Estimated by a model fitted to DFT

When Ca on Al's site next to Si on N's site in wurtzite AlN is calculated with surrogate HSE06, the energy lowering upon pairing, Ca_Al(0) + Si_N(+2) → Ca_Al–Si_N(+2) is 2.85 eV.
We ran surrogate HSE06 on a single Re atom replacing In in the first coordination shell of a vacancy left by a missing In atom in bixbyite In2O3 (remark: shallow levels aren't counted) and found that its E(+4/+3) − E_VBM is 0.83 eV.
We ran estimated r2SCAN on Mo-site Cd with an adjacent Mo vacancy in bcc Mo and found that its kinetic barrier to long-range diffusion is 1.6 eV.
We ran ML-estimated HSE06 on the P_Ti-Sb_Sr pair in tetragonal SrTiO3 and found that its pair binding energy for a Fermi level at the host's own trapped hole's level is 0.32 eV.